Machine-learning estimates, not calculations

Formula  Symmetry  System  Method  Remark  Result
SiC  P63mc  vacancy-assisted H on Si sites (with V_Si) in charge state -1, 4H  ML-predicted r2SCAN  -  activation energy for migration 4.78 eV
Si-I  -  Cu_i interstitial beside a vacant Si site  ML-predicted HSE06  shallow levels aren't counted  transition level above valence band (0/-1) 0.66 eV
rutile GeO2  -  C_O–V_O complex carrying total charge 0  ML-r2SCAN  -  migration barrier 2.8 eV
BN  F-43m  complex of substitutional hafnium on the boron sublattice and zinc in place of one boron atom  ML-HSE06  -  binding energy (attraction positive) for Hf_B(+1) + Zn_B(-1) → Hf_B–Zn_B(0) 0.78 eV
β-silicon nitride  P6_3/m, No. 176  substitutional Hf on the Si site adjacent to an interstitial vanadium atom  ML-estimated DFT-HSE06  shallow levels aren't counted  transition level above valence band (+1/0) 3.3 eV
zinc-blende BAs  -  complex of a single As atom replacing B and the Ni interstitial at nearest-neighbour separation  surrogate HSE06  -  equilibrium binding energy at mid-gap 0.16 eV
GaN  P63mc  interstitial tungsten diffusion, wurtzite, charge 0  ML-estimated HSE06  -  activation energy for migration 1.68 eV
cubic GaP  -  Nb_Ga-Be_i pair  ML-estimated HSE06  -  fixed-charge binding energy for Nb_Ga(+1) + Be_i(0) → Nb_Ga–Be_i(+1) 0.79 eV
wurtzite ZnO  -  Hf replacing a Zn atom beside a Cl_O substitution  ML-estimated HSE06  -  energy lowering upon pairing, Cl_O(+1) + Hf_Zn(+2) → Cl_O–Hf_Zn(+3) -1.31 eV
orthorhombic Si2N2O  -  1NN complex of an interstitial Na atom with Y on the Si sublattice  ML-predicted HSE06  shallow levels aren't counted  ε(0/-2) above the valence band maximum 5.91 eV
θ-Al2O3  C2/m  N_O-Li_i complex  surrogate HSE06  -  pair binding energy for a Fermi level at the valence band's top -1.52 eV
fluorite CaF2  -  Si on interstitial sites in charge state +2  ML-estimated r2SCAN  -  diffusion barrier 1.43 eV
polar orthorhombic HfO2  -  interstitial K next to interstitial Na  ML-predicted HSE06  -  fixed-charge binding energy for K_i(+1) + Na_i(+1) → K_i–Na_i(+2) -0.04 eV
Ga2O3  -  P_i in the +1 charge state, β-phase  estimated r2SCAN  -  migration energy 0.9 eV
HfSiO4  I41/amd  Cu at a Si site paired with a Ga atom occupying a Hf site  ML-HSE06  shallow levels aren't counted  ε(-2/-3) referenced to the valence band edge 2.71 eV
monoclinic ZrO2  P21/c  Ba_Zr substitution paired with F replacing an O atom  estimated HSE06  shallow levels aren't counted  position of the +1/-1 level above the VBM 1.44 eV
InGaZnO4  P2/m  niobium on the zinc site paired with tin replacing an indium atom, an ordered alloy  ML-predicted HSE06  -  binding energy (positive if they attract) (Nb_Zn(+1) + Sn_In(+1) → Nb_Zn–Sn_In(+2)) -0.28 eV
zinc-blende CdTe  F-43m  Mn on Cd's site next to Zn on Cd's site  ML-predicted HSE06  -  fixed-charge binding energy for Mn_Cd(-1) + Zn_Cd(0) → Mn_Cd–Zn_Cd(-1) 0.01 eV
GaSb  -  mobile interstitial Si [-2], zinc-blende  ML-estimated r2SCAN  -  rate-limiting migration barrier 0.8 eV
Hf0.5Zr0.5O2 in hafnia's polar orthorhombic form, with Hf and Zr in alternate (001) planes  -  interstitially diffusing Bi in the +3 charge state  estimated r2SCAN  -  long-range migration barrier 1.93 eV
zinc-blende GaAs  -  S_As-Cr_i pair  ML-estimated HSE06  -  binding energy (positive if they attract) (between neutral defects) 0.35 eV
LiTaO3  R3c  interstitially diffusing Pt [+1], rhombohedral  estimated r2SCAN  -  diffusion barrier 1.22 eV
cubic Y2O3  Ia-3  first-neighbour pair formed by Ba on the Y sublattice and a single Ca atom replacing Y  ML-HSE06  shallow levels aren't counted  ε(-1/-2) referenced to the valence band edge 1.28 eV
quartz (SiO2)  P3221  P on the Si site next to a Zn atom occupying a Si site  ML-estimated HSE06  -  complex binding energy, P_Si(+1) + Zn_Si(0) → P_Si–Zn_Si(+1) 0.75 eV
wurtzite AlN  -  yttrium replacing an aluminum atom next to zinc at an aluminum site  estimated HSE06  -  binding energy (positive if they attract) (Fermi level at the valence band's top) 0.11 eV
rock-salt MgO  -  B on Mg's site next to interstitial O  ML-HSE06  shallow levels aren't counted  +2/+1 thermodynamic level below the CBM 5.82 eV